# Estimates from a network trained on simulations (not calculations)

Formula & Space group & System & Method & Remark & Result \\
\hline
Ca23InPaW7O48 & P1 & - & ML-PBEsol+U & without LO-TO splitting & highest-frequency Γ mode without LO–TO splitting 828 cm^-1 \\
V2O5 & C2/m & Mo on V's site & ML-r2SCAN+rVV10 with HSE06 band edges & further charges may be stable & ε(+1/0) − Ev 2.5 eV \\
crystalline Ti3ScN4 on amorphous ZrO2 & - & - & ML-r2SCAN & a learned potential made the glass & rigid work of separation 2.0 J/m2 \\
BaDy2S4 & Pnma & - & ML-r2SCAN+rVV10 & without LO-TO splitting & highest-frequency Γ mode without LO–TO splitting 331 cm^-1 \\
hexagonal BaNiO3(11-20)/SiO2(110) (I-42d) interface & - & - & ML-r2SCAN+rVV10 with HSE06 band edges & - & valence band offset of BaNiO3 with respect to SiO2 1.4 eV \\
NH4AmHP3O10 & P-1 & - & ML-r2SCAN+rVV10 & - & predicted bandgap energy 0.8 eV \\
C9H18ClNO2 & P21 & - & ML-r2SCAN+rVV10 & - & formation energy -0.3 eV/atom \\
amorphous Ge17.6Al14.9La5.7O53.1N8.7 & - & - & ML-r2SCAN with HSE06's shift & a learned potential made the glass; this method failed a lab check & predicted Eg (Tauc) 4.5 eV \\
Sc3GaS2 & Immm & (105) slab & ML-PBEsol & - & specific surface energy 0.9 J/m2 \\
β-Al0.25In0.5Ga1.25O3/β-(AlxGa1−x)2O3 (x = 0.125) heterojunction, pseudomorphic on β-Al0.5Ga1.5O3(001) & - & - & an ML model of a dielectric-dependent hybrid + spin-orbit coupling & this method failed a lab check & conduction band offset of β-Al0.25Ga1.75O3 with respect to β-Al0.25In0.5Ga1.25O3 0.5 eV \\
In0.875Ga0.125As0.75P0.25/InxGa1−xAs (x = 0.5) heterojunction, pseudomorphic on InP(001) & - & - & ML-HSE06 + spin-orbit coupling & this method failed a lab check & conduction band offset of In0.5Ga0.5As with respect to In0.875Ga0.125As0.75P0.25 0.0 eV \\
In2Ti2O7 & C2/m & (010) slab, from the bulk band edges & ML-HSE06 & - & ionisation energy 8.1 eV \\
Ge3Sb4 & P63/m & (0001) slab, from the bulk band edges & ML-HSE06 & - & ionisation energy 4.6 eV \\
crystalline W3ZrC4 on amorphous ZrO2 & - & - & ML-r2SCAN & a learned potential made the glass; this method failed a lab check & eWF 4.0 eV \\
InxGa1−xAs (x = 0.375)/AlAs1−xSbx (x = 0.125) heterojunction, pseudomorphic on GaAs(110) & - & - & ML-HSE06 + spin-orbit coupling & this method failed a lab check & valence band offset of In0.375Ga0.625As with respect to AlAs0.875Sb0.125 0.4 eV \\
monoclinic MoO2(010)/tetragonal Ba4As2O(001) & - & - & ML-r2SCAN+rVV10 with HSE06 band edges & this method failed a lab check & electron barrier height 1.1 eV \\
AgNbO3/Ba0.5Pb0.5TiO3 on SrTiO3(001) & - & - & an ML model of a dielectric-dependent hybrid + spin-orbit coupling & this method failed a lab check & conduction band offset of Ba0.5Pb0.5TiO3 with respect to AgNbO3 0.4 eV \\
NaTlRe2O8 & P21 & - & ML-r2SCAN & - & clamped-ion dielectric permittivity ε(∞) 3.0 \\
Ba2CuO2F & R-3m & - & ML-r2SCAN & without LO-TO splitting & highest-frequency Γ mode without LO–TO splitting 649 cm^-1 \\
P42/mnm CoF2(100) on F-43m SiGe(110) & - & - & ML-r2SCAN+rVV10 with HSE06 band edges & - & valence band offset of CoF2 with respect to SiGe -2.9 eV \\
K0.5Na0.5Nb0.5Sb0.5O3/KNbO3 heterojunction, pseudomorphic on La0.5Bi0.5LuO3(001) & - & - & an ML model of a dielectric-dependent hybrid + spin-orbit coupling & this method failed a lab check & valence band offset of K0.5Na0.5Nb0.5Sb0.5O3 with respect to KNbO3 -0.4 eV \\
film of Sn3W on a-ZrO2 & - & - & ML-r2SCAN & a learned potential made the glass; this method failed a lab check & eWF 4.3 eV \\
magnesium tin nitride (MgSnN2) & I-42d & substitutional Co on the Sn site & ML-HSE06 & further charges may be stable & ε(0/-1) − Ev 1.4 eV \\
LiEuAs & Pnma & neutral Li vacancy, Li-rich & ML-r2SCAN & - & E_form 0.9 eV \\